- Cd₃BeS₄ (space group Pmn2₁): ML-r2SCAN highest longitudinal phonon frequency at gamma 525 cm-1
- Cu₂CdGeSe₂S₂ (space group C2): ML-r2SCAN highest longitudinal phonon frequency at gamma 363 cm-1
- Ag₂GaBSb₄ (space group I4̄): ML-r2SCAN highest longitudinal phonon frequency at gamma 540 cm-1
- Be3SnGe2Te2S4 (space group Pna21): ML-r2SCAN highest longitudinal phonon frequency at gamma 604 cm-1
- HfSnSe4 (space group Imm2): ML-r2SCAN+rVV10 highest longitudinal phonon frequency at gamma 256 cm-1
- Rb₃Ag₃Sb₂ (space group R3̄m): ML-r2SCAN+rVV10 highest longitudinal phonon frequency at gamma 200 cm-1
- Tl₂ScF₄ (space group I4/mmm): ML-r2SCAN+U highest longitudinal phonon frequency at gamma 519 cm-1
- Mg₂PtO₄ (space group P4₁22): ML-r2SCAN highest longitudinal phonon frequency at gamma 706 cm-1
- C₈H₂₀Cu₃F₂O₁₄As₄ (space group P1̄): ML-r2SCAN+rVV10 highest longitudinal phonon frequency at gamma 3295 cm-1
- FeBRh6F24 (space group Pmc21): ML-r2SCAN highest longitudinal phonon frequency at gamma 915 cm-1
- Ba₃SrSn₂O₂F₁₂ (space group Pmc2₁): ML-r2SCAN highest longitudinal phonon frequency at gamma 758 cm-1
- hafnium oxydifluoride (space group C222₁): ML-r2SCAN+rVV10 highest longitudinal phonon frequency at gamma 829 cm-1